Machine-learning estimates, not calculations

At the surrogate r2SCAN+rVV10 level, NdS(100) [Fm3̄m] on a MgF₂(100) [P4₂/mnm] substrate (remark: this method failed a lab check: work of separation) shows a separation work of 0.7 J/m2. At the surrogate r2SCAN+rVV10 level, TaSb₂(101̄) [C2/m] on a Nb₃Te(111) [Pm3̄n] substrate shows a separation work of 2.4 J/m2. According to surrogate r2SCAN+rVV10, Pd₂B(010) [Pnnm] on a Bi(011̄5) [R3̄m] substrate has a separation work of 1.4 J/m2. At the surrogate r2SCAN+rVV10 level, Immm Nb3B4(001) on P21/c TaON(100) (remark: this method failed a lab check: work of separation) shows a separation work of 2.7 J/m2. At the surrogate r2SCAN+rVV10 level, WSe₂(0001) [P6₃/mmc] on an AgYTe₂(100) [P4̄2₁m] substrate shows a separation work of 0.2 J/m2. According to surrogate r2SCAN+rVV10, Zr(0001) on KCl(110) (rock salt structure) (remark: this method failed a lab check: a work of adhesion's change between two substrates) has an ideal work of separation (W_sep) of 0.9 J/m2. According to surrogate r2SCAN+rVV10, Cmce Ga(111) on P4/mmm NbRu(101) has a separation work of 3.1 J/m2. According to surrogate r2SCAN+rVV10, CaBr₂(010) [Pnnm] on a TcP₃(100) [Pnma] substrate has a separation work of 0.4 J/m2. At the surrogate r2SCAN+rVV10 level, P63/mcm Ta5N6(10-10) on Fm-3m Au(100) shows a separation work of 3.1 J/m2. At the surrogate r2SCAN+rVV10 level, HfRu(100) [Pm3̄m] on a Cs₂PbCl₆(100) [Fm3̄m] substrate (remark: this method failed a lab check: work of separation) shows a separation work of 1.9 J/m2. At the surrogate r2SCAN+rVV10 level, P63mc Ru7B3(10-10) on Pm-3m YbIn(100) shows a separation work of 3.2 J/m2. According to surrogate r2SCAN+rVV10, P-43m Cu3NbS4(100) on F-43m AlP(100) has a separation work of 1.4 J/m2. According to surrogate r2SCAN+rVV10, Ca(001) in contact with B-terminated MoB₂(0001) (remark: this method has passed no lab check, and failed one on pairs that react) has an ideal work of separation (W_sep) of 3 J/m2. According to surrogate r2SCAN+rVV10, CrB(021) [Cmcm] on a Ba₃V₂O₈(0001) [R3̄m] substrate (remark: this method failed a lab check: work of separation) has a separation work of 0.5 J/m2. According to surrogate r2SCAN+rVV10, MoO₂(010) [P2₁/c] on a Pt(111) [Fm3̄m] substrate has a separation work of 1.9 J/m2. At the surrogate r2SCAN+rVV10 level, Yb(111) [Fm3̄m] on a CuAlO₂(011̄2) [R3̄m] substrate (remark: this method failed a lab check: work of separation) shows a separation work of 1.2 J/m2. At the surrogate r2SCAN+rVV10 level, TaB₂(101̄2) [P6/mmm] on an Y₂BiO₂(103) [I4/mmm] substrate shows a separation work of 1.9 J/m2. According to surrogate r2SCAN+rVV10, HfMo₂(111) [Fd3̄m] on a MnPS₃(001) [C2/m] substrate (remark: this method failed a lab check: work of separation) has a separation work of 2.8 J/m2. At the surrogate r2SCAN+rVV10 level, SrTl(110) [Pm3̄m] on a Nd₂O₃(011̄1) [P3̄m1] substrate (remark: this method failed a lab check: work of separation) shows a separation work of 0.9 J/m2. At the surrogate r2SCAN+rVV10 level, ZrNi₃(0001) [P6₃/mmc] on a MgB₉N(0001) [R3̄m] substrate (remark: this method failed a lab check: work of separation) shows a separation work of 5 J/m2. According to surrogate r2SCAN+rVV10, Mg(0001) in contact with WB(110) (remark: this method has passed no lab check, and failed one on pairs that react) has an ideal work of separation (W_sep) of 2.5 J/m2. According to surrogate r2SCAN+rVV10, Cd(0001) [P6₃/mmc] on a GaSe(0001) [P6̄m2] substrate (remark: this method failed a lab check: work of separation) has a separation work of 0.4 J/m2. According to surrogate r2SCAN+rVV10, MnSb(101̄0) [P6₃/mmc] on a Bi₂Ir₂O₇(110) [Fd3̄m] substrate has a separation work of 2 J/m2. According to surrogate r2SCAN+rVV10, W(110) in contact with Sc-terminated ScB₂(112̄1) (remark: this method has passed no lab check, and failed one on pairs that react) has an ideal work of separation (W_sep) of 2.9 J/m2. At the surrogate r2SCAN+rVV10 level, Cu(100) [Fm3̄m] on a LiNbO₂(0001) [P6₃/mmc] substrate (remark: this method failed a lab check: work of separation) shows a separation work of 1 J/m2. According to surrogate r2SCAN+rVV10, Hf₂S(0001) [P6₃/mmc] on a V₃B₂(100) [P4/mbm] substrate has a separation work of 4.6 J/m2. At the surrogate r2SCAN+rVV10 level, P63/mmc Cd(0001) on Imm2 Cu2GeTe3(010) shows a separation work of 0.5 J/m2. At the surrogate r2SCAN+rVV10 level, AuSn(0001) [P6₃/mmc] on a La₃TaO₇(110) [Cmcm] substrate (remark: this method failed a lab check: work of separation) shows a separation work of 1 J/m2. According to surrogate r2SCAN+rVV10, P-6m2 MoP(0001) on I4122 CdAs2(100) (remark: this method failed a lab check: work of separation) has a separation work of 3.2 J/m2. At the surrogate r2SCAN+rVV10 level, PdHg(101) [P4/mmm] on a TaS₂(0001) [P6₃/mmc] substrate shows a separation work of 0.9 J/m2. According to surrogate r2SCAN+rVV10, P63/mmc V2AlC(0001) on Fm-3m YH2(111) has a separation work of 2.6 J/m2. According to surrogate r2SCAN+rVV10, MgMoN₂(0001) [P6₃/mmc] on a BaAgP(0001) [P6₃/mmc] substrate has a separation work of 0.6 J/m2.